YHg2RuO8 in Cmmm
functional: ML-HSE06
predicted VBM–CBM gap: 0.9 eV

strontium lanthanum cobalt oxide (SrLa$_{2}$Co$_{3}$O$_{9}$) in C2/c
functional: ML-HSE06
predicted VBM–CBM gap: 0.0 eV

Lu$_{8}$AlZn$_{4}$Ga$_{7}$O$_{28}$ in P4/nmm
functional: ML-HSE06
predicted VBM–CBM gap: 4.2 eV

magnesium zinc molybdenum oxide (MgZnMo$_{2}$O$_{8}$) in P3$_{1}$
functional: ML-DD-RSH-CAM with spin-orbit coupling
predicted VBM–CBM gap: 7.4 eV

AlNbO4 in I41md
functional: ML-HSE06
predicted VBM–CBM gap: 3.6 eV

Ga$_{2}$GeS in I$\bar{4}$2d
functional: ML-QSGW
predicted VBM–CBM gap: 1.9 eV

Mg-Be-Bi-Pt compound MgBe$_{10}$BiPt$_{3}$ in Pbcn
functional: ML-GW (G0W0@HSE06)
predicted VBM–CBM gap: 0.6 eV

ZnSnSbAs in Cc
functional: ML-HSE06
predicted VBM–CBM gap: 0.5 eV

calcium uranium arsenide (CaUAs$_{2}$) in R$\bar{3}$m
functional: ML-HSE06
predicted VBM–CBM gap: 0.3 eV

Ca$_{2}$GdSbO$_{6}$ in Imma
functional: ML-HSE06
predicted VBM–CBM gap: 4.8 eV

Mo$_{2}$AsS$_{2}$ in P2$_{1}$/m
functional: ML-HSE06
predicted VBM–CBM gap: 0.0 eV

MgHg$_{4}$OSe$_{4}$ in I$\bar{4}$
functional: ML-HSE06
predicted VBM–CBM gap: 0.2 eV

thallium silver calcium chloride (TlAgCa$_{2}$Cl$_{6}$) in C2/c
functional: ML-HSE06
predicted VBM–CBM gap: 4.8 eV

W$_{15}$O$_{32}$F$_{24}$ in P1
functional: ML-HSE06
predicted VBM–CBM gap: 1.4 eV

Co$_{4}$SbP$_{3}$ in Pm
functional: ML-HSE06
predicted VBM–CBM gap: 0.0 eV

RbNiAgI$_{3}$F in C2/c
functional: ML-HSE06
predicted VBM–CBM gap: 2.4 eV

Na9Sr2LiInBr15 in P-4m2
functional: ML-HSE06
predicted VBM–CBM gap: 3.6 eV

Ra$_{3}$Ge$_{2}$SeO$_{10}$ in P4$_{2}$mc
functional: ML-DD-r²SCANH with spin-orbit coupling
predicted VBM–CBM gap: 4.7 eV

KTl2Mn3Cl9 in R-3m
functional: ML-HSE06
predicted VBM–CBM gap: 4.9 eV

TiGe2O6 in Ibam
functional: ML-HSE06
predicted VBM–CBM gap: 5.9 eV

cerium palladium arsenide (CePdAs) in P6$_{3}$/mmc
functional: ML-HSE06
predicted VBM–CBM gap: 0.0 eV

cesium yttrium manganese chloride (CsYMnCl$_{6}$) in P$\bar{6}$
functional: ML-HSE06
predicted VBM–CBM gap: 5.3 eV

CsNaLa2Br8 in P2/m
functional: ML-HSE06
predicted VBM–CBM gap: 4.9 eV

MnCaVF6 in P42nm
functional: ML-HSE06
predicted VBM–CBM gap: 3.5 eV

bismuth magnesium scandium oxide (BiMg$_{2}$ScO$_{6}$) in R3
functional: ML-HSE06
predicted VBM–CBM gap: 3.6 eV

Ta2AsO6F in Imma
functional: ML-GW (G0W0@HSE06)
predicted VBM–CBM gap: 4.1 eV

cesium bismuth telluride (CsBiTe$_{2}$) in C222
functional: ML-HSE06 with spin-orbit coupling
predicted VBM–CBM gap: 0.9 eV

Mn2V2O7 in P21/c
functional: ML-HSE06
predicted VBM–CBM gap: 2.8 eV

Pr2YBi6Br3O12 in R3
functional: ML-GW (G0W0@r²SCAN)
remark: 4f levels left out
predicted VBM–CBM gap: 3.6 eV

rubidium copper vanadium telluride (Rb$_{2}$CuVTe$_{4}$) in Fddd
functional: ML-HSE06
predicted VBM–CBM gap: 1.1 eV

magnesium indium titanium chloride (MgInTiCl$_{6}$) in Cc
functional: ML-HSE06
predicted VBM–CBM gap: 2.6 eV

rubidium yttrium oxide (RbYO$_{2}$) in R$\bar{3}$m
functional: ML-HSE06
predicted VBM–CBM gap: 5.1 eV